Machine-learning estimates, not calculations

compound  method  work of interfacial separation [J/m^2]
full-Heusler Co2FeGa (111)/monoclinic Ta2Se3 (10-1) interface  ML-predicted r²SCAN+rVV10  1.7
tetragonal FePt (100)/hexagonal CuS (0001) interface  ML-predicted r²SCAN+rVV10  3.2
zircon TbVO4 (110)/orthorhombic RuAs2 (010) interface  ML-predicted r²SCAN+rVV10  1
β-BiF3 (010)/rhombohedral KLaTe2 (01-12) interface  ML-predicted r²SCAN+rVV10  0.9